These calculated values have been blurred a little, so none is exact

germanium dioxide (P42/mnm, no. 136), diffusion of interstitial Pd, rutile, q=+2 by approximate HSE06 -> [0 0 1] migration barrier 1.05 eV